{"formula": "CeRh2As2", "sg": "P4/nmm", "xc": "ML-r²SCAN", "max. plasma freq. [eV]": 2.91}
{"formula": "HfIn3Ti", "sg": "Cmcm", "xc": "ML-r²SCAN", "max. plasma freq. [eV]": 3.65}
{"formula": "Ga2InNb", "sg": "Pna21", "xc": "ML-r²SCAN", "max. plasma freq. [eV]": 2.87}
{"formula": "Mn2NiSe5", "sg": "Cmcm", "xc": "ML-r2SCAN+rVV10", "max. plasma freq. [eV]": 2.21}
{"formula": "Pt9Rh4Sr11", "sg": "Cmmm", "xc": "ML-r²SCAN", "max. plasma freq. [eV]": 2.58}
{"formula": "CFeHfRu2", "sg": "P4/mmm", "xc": "ML-r²SCAN", "max. plasma freq. [eV]": 3.53}
{"formula": "As4La2Pd3Rh", "sg": "P-4m2", "xc": "ML-r²SCAN", "max. plasma freq. [eV]": 3.91}
{"formula": "Al2SiYZn", "sg": "I4mm", "xc": "ML-r²SCAN", "max. plasma freq. [eV]": 5.55}
{"formula": "PaSr2", "sg": "Pnma", "xc": "ML-r²SCAN", "max. plasma freq. [eV]": 1.52}
{"formula": "Y2Al2Ge6C3", "sg": "C2/m", "xc": "ML-r²SCAN", "max. plasma freq. [eV]": 3.06}
{"formula": "Br6Rb4Tl", "sg": "P4/mnc", "xc": "ML-r2SCAN+rVV10", "max. plasma freq. [eV]": 2.71}
{"formula": "MgBi4Sn3", "sg": "Immm", "xc": "ML-r²SCAN", "max. plasma freq. [eV]": 6.78}